Machine-learning estimates:

monoclinic C12H16N4O6S [P2_1], (001) surface | an ML model of the study of adsorption in HSE06 (starting from r2SCAN's structures) | HSE06 ΔE_ads(F): 1.1 eV
Cd3CoNb2O9 [P-3m1], (01-12) surface | ML-r2SCAN | O adsorption energy (r2SCAN): 2.0 eV